Every entry in this file is a machine-learned estimate of what the listed functional would return, not a calculated or measured result. Some random noise has been added.

The value we adopt for the ML-HSE06 binding energy (separated minus paired, all defects neutral) of substitutional Be on the Si site in the first coordination shell of substitutional Cr on the Si site in SiGe, ordered as zinc blende (the real alloy is random) is about 0.0 eV.
Evaluating the separation energy per unit area (after relaxation, impurity kept on the side that minimizes the energy) for Au(001) on Ru-ended RuSi(111) (caesium chloride structure) with a sheet density of 2.6e14 B atoms per cm² where the two meet (remark: this method has passed no lab check, and failed one on pairs that react) with ML-r2SCAN+rVV10 gives about 2.88 J/m2.
Our ML-HSE06 estimate of the binding energy (drop in energy from two distant neutral defects to one neutral pair) for a defect pair in bixbyite In2O3 with Bi on the O sublattice next to Cd at a site normally held by In is about 2.23 eV.
For the nearest-neighbour configuration of interstitial Mn and As occupying one Hf site in HfO2 (P21/c), the binding energy (energy released when two neutral defects form a neutral pair) expected from ML-HSE06 is about 2.3 eV.
